A fitted model's guesses:

compound & space group & system & method & remark & result \\
\hline
UMnBa2O6 & #225 & (110) facet & ML-r²SCAN+U & - & surface energy 0.90 J/m² \\
BaZnO2 & P4/mmm & Ba migration by the vacancy mechanism, charge: 2, path: the easiest & ML-HSE06 on a learned potential's paths & - & migration barrier 1.66 eV \\
AuIrBa2Ge & #129 & - & ML-DFT (r2SCAN) & - & shear modulus 17.1 GPa \\
β-Al0.75In0.5Ga0.75O3/β-Ga2O3 heterojunction on β-Al0.75Ga1.25O3(001) & - & - & an ML model of a dielectric-dependent hybrid+SOC & this method failed a lab check & hole barrier from the first layer into the second 0.19 eV \\
CuGeO3 & #148 & O vacancy hopping, ion charge: -2, path: the easiest & ML-HSE06 on a learned potential's paths & - & migration barrier 0.96 eV \\
Zr4Cu6Ca & #139 & - & ML-DFT (r2SCAN) & - & plasma frequency 2.90 eV \\
Pd2Ir2Ti3As4 & #6 & - & ML-DFT (r2SCAN) & - & shear modulus 54 GPa \\
RePa3As8O24 & #63 & - & ML-r²SCAN+U & - & estimated band gap 1.40 eV \\